Machine-learning estimates for materials that may not exist (not first-principles results):

We ran ML-PBEsol on BaYAg3Sb2Au4 (Cmm2) and found that its formation energy is -0.47 eV/atom.
When YRb2F5 (Pnma) is calculated with ML-HSE06, the electronic dielectric constant is 2.09.
We ran ML-r2SCAN+rVV10 on the Ru(0001)/FeB-type HfSi(210) interface (remark: this method failed a lab check) and found that its W_sep is 4.37 J/m2.
When a cobalt-on-sulfur antisite in CoAgS2 (R3m) is calculated with ML-HSE06 (remark: further charges may be stable), the charge-state transition level (0/1-) referenced to the VBM is 0.99 eV.
When the Sn(100)/Si-terminated X1 oxyorthosilicate-type La2SiO5(010) interface is calculated with ML-r2SCAN+rVV10 (remark: this method failed a lab check), the W_sep is 0.54 J/m2.
We ran ML-r2SCAN, quasi-harmonic to first order on AlZrY2 (P6_3/mmc) and found that its r²SCAN orientation-averaged coefficient of linear thermal expansion at 300 K is 9.6 ppm/°C.
When Ga2RaGeS6 (P1) is calculated with ML-r2SCAN, the r2SCAN high-frequency relative permittivity is 5.18.
We ran ML-r2SCAN with HSE06 band edges on PdAs2 on O-terminated diamond(100) (remark: this method failed a lab check) and found that its electron injection barrier is 2.95 eV.
When amorphous Sn80Al8In7Zn5 oxide is calculated with ML-r2SCAN+rVV10 (remark: a learned potential made the glass), the Young's modulus (Y) is 129 GPa.
When the (111) face of InSr2SbO6 (Fm-3m) (from the bulk band edges) is calculated with ML-r2SCAN, the E_vac − E_VBM is 4.68 eV.
We ran ML-r2SCAN+rVV10 with HSE06 band edges on fcc Pb(100) on a cubic KZnF3(100) substrate (remark: this method failed a lab check) and found that its electron injection barrier is 2.28 eV.
When Mg4PbO5 (I-4) is calculated with ML-r2SCAN, the predicted energy band gap is 2.33 eV.